compound, symmetry, case, method, result
H₈C₁₀S₂N₇, "Pbcn, #60", "Vac_N (q = 0), N-rich", ML-r2SCAN, formation enthalpy 1.20 eV
AlSb₂O₆, "P4₂/mnm, #136", -, ML-r2SCAN, estimated band gap E_g 0.00 eV